Calculated results with some random noise added

β-gallia (C2/m, No. 12), N_O–Cl_O pair | approximate HSE06 (remark: Cl_O–N_O(+4) may not be converged) | transition level above valence band (+4/+2) 0.66 eV